1. Ba2PtAuAl4 [Amm2]: ML-r2SCAN interband ε2 (1 eV) 25.7
2. Ti4InC3 [P63/mmc]: ML-r2SCAN states at Fermi level 0.218 per eV per atom
3. CuAuGa4 [P4/mmm]: ML-r2SCAN (remark: probably metallic, and in good metals electrons carry most of the heat) minimum lattice thermal conductivity 0.611 W/(m K)
4. La6WO12 [R-3], at 300 K: ML-r2SCAN frequency below which heat is carried (90%) 135 cm-1